Estimates, from a fitted model

Columns: ML-estimated elastic stiffness constant C33 [GPa]; ML-estimated linear thermal expansion coefficient [10⁻⁶ K⁻¹]; ML-estimated characteristic Debye temperature [K]; ML-estimated enthalpy of formation ΔH_f [eV/at.]
Mn₀.₁Fe₀.₉F₂ | 155, 11, 417, -2.51
magnesium chloride fluoride (MgClF) | 67, 17, 425, -3.04
Nb4Tc5 | 413, 6.1, 380, -0.26
Ho₀.₁Nd₀.₉ (P6₃/mmc, hexagonal) | 63, 13, 159, -0.07
Sc₆OsBi₂ | 125, 12, 253, -0.65
Nb3Si3Ir4 | 425, 8.0, 329, -0.74
TbRhBi₅ | 104, 14, 138, -0.41
Al₃Tl₂ | 88, 23, 162, 0.09
Si₃Al₄ | 152, 10, 502, -0.04
Cs₃HCr₂O₈ | 37.6, 33, 194, -1.96
Nd₄Ge₂S₃O₇ | 190, 10, 367, -2.84
AlH12I3O6 | 28.8, 28, 219, -1.12
Ca₀.₀₁Mg₀.₀₁Mn₀.₇₈₄Cd₀.₁₉₆CO₃ | 126, 13, 468, -1.79
LuGe₂Pd₂ | 189, 14, 247, -0.77
N₁.₉O₀.₁ | 6.1, 32, 119, 0.24
NaC₆ | 66, 11, 584, 0.03
Si₄NdRu₄ | 324, 9, 428, -0.74
Si₀.₂₆Ge₀.₇₄ | 129, 5.3, 409, -0.04
Sc6O (P-31m) | 139, 12, 398, -1.01
Mg0.063Zr0.063Al0.8216Ga0.0524N | 323, 4.7, 808, -1.57
Se3B2 (P4/mbm) | 39.3, 18, 197, -0.21
KNaMoO₄ | 65, 29, 321, -2.20
Sm₂Bi | 114, 13, 188, -0.85
Mg₀.₀₂₁Ca₀.₀₁₄Zr₀.₀₃₅Al₀.₉₃N | 327, 4.3, 867, -1.62